{"formula": "film of cubic Ir(110) on cubic ErNiSb(110)", "xc": "ML-r²SCAN+rVV10 with HSE06 band edges", "remark": "this method failed a lab check; 4f levels left out", "hole barrier [eV]": 0.14}